Estimates for ideal, clean interfaces

At the ML-r2SCAN+rVV10 level, Ca2PI(10-14) (R-3m) on a ZnRh2O4(100) (Fd-3m) substrate shows a work of separation (WoS) of 2.23 J/m2.
According to ML-r2SCAN+rVV10, Fm-3m La(111) on P4/mmm CuAu(101) has a work of separation (WoS) of 2.76 J/m2.
At the ML-r2SCAN+rVV10 level, PdCoO2(0001) (R-3m) on a Ti2C(111) (Fd-3m) substrate shows a work of separation (WoS) of 6.69 J/m2.
At the ML-r2SCAN+rVV10 level, NiSb(10-11) (P63/mmc) on a Cs2O(0001) (R-3m) substrate (remark: this method failed a lab check: work of separation) shows a work of separation (WoS) of 0.52 J/m2.
According to ML-r2SCAN+rVV10, Fm-3m Li2O(111) on R-3m Ba3V2O8(0001) has a work of separation (WoS) of 0.61 J/m2.
According to ML-r2SCAN+rVV10, Zr5Ge3(10-10) (P63/mcm) on a Li2Te(110) (Fm-3m) substrate (remark: this method failed a lab check: work of separation) has a work of separation (WoS) of 1.43 J/m2.
At the ML-r2SCAN+rVV10 level, MoB2(10-14) (R-3m) on a Sb(0001) (R-3m) substrate shows a work of separation (WoS) of 1.21 J/m2.
At the ML-r2SCAN+rVV10 level, Pm-3m Pd3Sn(100) on P4/nmm LaCuOS(001) (remark: this method failed a lab check: work of separation) shows a work of separation (WoS) of 2.52 J/m2.